Values estimated by a neural network (not calculations)

compound & symmetry & case & functional & remark & result \\
\hline
tetragonal Ba2HfAl9 intermetallic & P4/mmm, #123 & - & ML-r2SCAN & - & estimated band gap 0.00 eV \\
HfSiO4(100) grown on RuSb2(010) & - & - & ML-r²SCAN+rVV10 with HSE06 band edges & - & valence offset (film less substrate) -3.80 eV \\
AgZnPSe4 & Pna21 & Zn on Se's site, in the growth that favours it most & ML-r²SCAN with HSE06 band edges & further charges may be stable & formation energy with Fermi level in mid gap 2.82 eV \\
Sr2CaH6 & Fm-3m & (111) surface & ML-r2SCAN & - & ionization energy 4.42 eV \\
Gd2MoO5 & P21/c & - & ML-r2SCAN & - & energy of formation -3.12 eV/atom \\
amorphous Ga–Si–Te–S (17 at.% Ga, 17 at.% Si, 16 at.% Te and 50 at.% S) & - & - & ML-r²SCAN+D3 & a learned potential made the glass & estimated gap without tail states 1.78 eV \\
amorphous Mg0.61Y0.24Ti0.15Ox & - & - & ML-r2SCAN & a learned potential made the glass & static dielectric constant 15.1 \\
PdGa/ZnTe(001) stack & - & - & ML-r2SCAN & - & interface energy 0.95 J/m² \\
Hf3OH3 & I-43m & - & ML-r2SCAN & - & estimated band gap 0.00 eV \\
film of crystalline Zr3WN4 on a-ZrO2, interfacial oxygen 7 nm⁻² & - & - & ML-r2SCAN & a learned potential made the glass; this method failed a lab check & effective work function 4.28 eV \\
HfAl3/Si(001) stack, with Ca segregated at the interface & - & - & ML-r²SCAN with HSE06 band edges & this method failed a lab check & electron barrier 0.21 eV \\
IrTe2/monolayer TiS3 & - & - & ML-r²SCAN+rVV10 with HSE06 band edges & this method failed a lab check & electron barrier 0.50 eV \\
rhombohedral Pt2Au2Ag intermetallic & R-3m, #166 & - & ML-r2SCAN & - & estimated band gap 0.00 eV \\
amorphous Ge–Te–Se (47 at.% Ge, 34 at.% Te and 19 at.% Se) & - & - & ML-r²SCAN+rVV10 & a learned potential made the glass & density 5.25 g/cm³ \\
TiAl/β-Ga2O3(100) stack & - & - & ML-r²SCAN with HSE06 band edges & this method failed a lab check & electron barrier 0.01 eV \\
orthorhombic BiCrGeO5 & P212121, #19 & - & ML-HSE06 & - & electronic permittivity 4.56 \\
orthorhombic Y2Pd3Ga5 intermetallic & Ibam, #72 & (1 2 0) surface & ML-r2SCAN & - & surface energy 1.27 J/m2 \\
tetragonal F16FeH4Sb2 & P4122, #91 & - & ML-r²SCAN+rVV10 & - & mean electron mass 3.0 m_e \\
orthorhombic Ca4La2Al6Au9 intermetallic & Cmme, #67 & - & ML-r2SCAN & - & plasma frequency 3.09 eV \\
Ru(0001)/monolayer α-In2Se3 (tetrahedral In down) & - & - & ML-r²SCAN+rVV10 & - & unrelaxed work of separation 2.20 J/m² \\
amorphous Ta0.74Ca0.26Ox & - & - & ML-r²SCAN+rVV10 & a learned potential made the glass & density 6.87 g/cm³ \\
Li2Pb2US6 & C2/m & - & ML-r²SCAN+rVV10 & - & hole mass 0.90 m_e \\
Ag(111) contact on Si2N2O(110), fit 4 & - & - & ML-r²SCAN+rVV10 with HSE06 band edges & this method failed a lab check & electron barrier 4.26 eV \\
monoclinic AsBiCa4N & P21, #4 & - & ML-HSE06 & - & estimated band gap 0.00 eV \\
TaC(100)/monolayer PtTe2 & - & - & ML-r²SCAN+rVV10 & - & unrelaxed work of separation 0.96 J/m² \\
(0 0 1)-oriented tetragonal B2Ge5Pr surface & I4/mmm, #139 & - & ML-RPBE & - & adsorption energy of CH3 by RPBE 0.68 eV \\
amorphous Ag–Ge–Te (14 at.% Ag, 23 at.% Ge and 63 at.% Te) & - & - & ML-r²SCAN+rVV10 & a learned potential made the glass & density 6.06 g/cm³ \\
hexagonal Nb3Be4Al2 intermetallic & P-62m, #189 & - & ML-r2SCAN & - & shear modulus 118 GPa \\
Ca2MnPt3 & R-3m & - & ML-r2SCAN & - & shear modulus 55 GPa \\
cubic Zr4O3 (zirconium oxide) & Pm-3m, #221 & - & ML-r2SCAN & - & shear modulus 85 GPa \\
amorphous Si0.42Al0.31Zr0.14B0.13Ox & - & - & ML-r²SCAN+rVV10 & a learned potential made the glass & Young's modulus 79 GPa \\
Ta3AlAg7Ru4Au & Pnma & - & ML-r2SCAN & - & plasma frequency 3.18 eV \\